Calculated results with some random noise added

1. monoclinic hafnium oxide (space group P2_1/c, #14), In-N pair (In(Hf)–N(O)): approximate hybrid DFT (HSE06) (3+/1+) level relative to the valence band maximum 1.56 eV